Surrogate-model predictions:

We ran ML-r²SCAN on Pd4La5Ge in P4/mmm, tetragonal and found that its absorptance averaged over the solar spectrum in the opaque limit is 44.6 %.

When La3MgPd2 in P4/mmm is calculated with ML-r²SCAN, the spectral extent of optical hyperbolicity is 0.000 eV.

We ran ML-r²SCAN on La2Y2N in Immm, orthorhombic and found that its ħω of the lowest plasmon is 10.9 eV.

When Zn6RhNi2 in P-3m1, trigonal is calculated with ML-r²SCAN, the R(633 nm) is 57.9 %.

We ran ML-r²SCAN on Zr5MgSb3 in I-42m, tetragonal and found that its interband contribution to ε_2 at 5 eV is 10.8.

When Pd5Ag in P6/mmm, hexagonal is calculated with ML-r²SCAN, the interband contribution to ε_2 at 1.5 eV is 24.5.

When Cd3Ni2Zr in Fd-3m, cubic is calculated with ML-r²SCAN, the v_F,rms is 3.22 ×10⁵ m/s.

We ran ML-r²SCAN on Ti4SiP2C2 in I4/m, tetragonal and found that its elastic stiffness constant C66 is 128.5 GPa.

When Bi2InCa6B15 in I4/mmm, tetragonal is calculated with ML-r²SCAN, the lightness (L*) is 67.7.

When C6H5Cl2PO in P21/c is calculated with ML-r2SCAN + spin-orbit coupling, the conduction-band spin-splitting coefficient α is 0.0000 eV Å.

When Sb5Ag3 in C2/m is calculated with ML-r²SCAN, the ρ_0λ product is 19.6 ×10⁻¹⁶ Ω m².

When the (01-12) surface of Y2Se17 in R-3m is calculated with ML-r²SCAN, the direction-averaged surface stress (tensile positive) is 0.19 N/m.